Approximate values: calculated results with some random noise added.

When RbDyS2(10-14) [R-3m] grown on SiO2(100) [I-42d] (remark: 4f levels left out) is treated with approximate r2SCAN+rVV10 with HSE06 band edges, the VBO (RbDyS2 − SiO2) is 2.62 eV.
For the CBO (Ge − Si0.96875Sn0.03125) of the Si0.96875Sn0.03125/Ge interface on Ge(110), approximate HSE06 with spin–orbit coupling yields about 0.22 eV.
Applied to Rh(111) on HfSiO4(100) (zircon structure), approximate r2SCAN+rVV10 with HSE06 band edges gives the electron barrier height as about 3.43 eV.
For migration of the Be_Sc–V_Sc pair in Sc2O3 (Ia-3, #206, bixbyite, q=-4) (remark: The guest and the vacancy have formal charges of one sign, so they may repel, and be kept together only by the definition), the migration barrier for 3D diffusion expected from approximate HSE is about 2.5 eV.
Our approximate HSE estimate of the energy for As-site substitution in the second GaAs atomic layer with respect to the main interfacial site for C substituting for As at the In0.25Ga0.75As/GaAs(001) heterointerface (at a coverage of 1.56 × 10¹⁴ atoms cm⁻²) is 0.05 eV.
Turning to S_O-Mg_Hf in m-HfO2, the approximate HSE metastable E_c − ε(2+/+) amounts to 1.6 eV.
Note on Ru(0001) deposited on ZnO(11−20) (remark: this method failed a lab check: a work of adhesion's change between two substrates): interface separation energy with approximate r2SCAN+rVV10 is about 1.7 J m-2.
For the E(impurity in Si0.5Ge0.5) − E(impurity in Si) of H as an interstitial at the interface of Si0.5Ge0.5 on Si(001) (1.69×10¹⁴ per cm²) (remark: the alloy is an ordered stand-in), approximate HSE yields 0.15 eV.
Note that the approximate HSE highest saddle-point energy for solute jumps for migration of the N_Si–V_Si pair in Si (Fd-3m, #227, diamond-cubic, q=0, unpaired electrons: 1) (remark: The program warned of excitonic_instability at the lowest form or on the highest hop, so an electronic state may not be the lowest) is 3.37 eV.
Our approximate HSE estimate of the association energy (energy cost of separating the pair) for Fermi level in the middle of the gap for N_i-Fe_Ga in wurtzite GaN (P6_3mc, #186) is 0.77 eV.
Next is Sn_Si-As_Si in diamond cubic Si, where approximate r²SCAN puts the energy of the lowest-lying structure found with net charge +1 and pair distance 5.45 Å, referenced to the closest pair at 0.27 eV.
Q: What is the approximate HSE E_c − ε(0/2-) for Ca on Y's site next to interstitial H in cubic Y2O3 (Ia-3)? A: 1.69 eV.
For a system consisting of Ge on La's site next to a vacancy of O in hexagonal La2O3 (P-3m1), the approximate HSE E_c − ε(-/3-) is about 1.4 eV.
